Values estimated by a neural network for known or invented materials:

[ML-r²SCAN] Y2Ir2Ag (space group Immm): plasma frequency = 3.86 eV
[ML-r²SCAN] La3Fe8In (space group Cm): shear modulus G = 28.3 GPa
[ML-r2SCAN+rVV10] SrZn8Bi7S8 (space group P-1): bulk modulus K = 40.5 GPa
[ML-r²SCAN] CrNi3P4 (space group Pm): enthalpy of formation = -0.44 eV per atom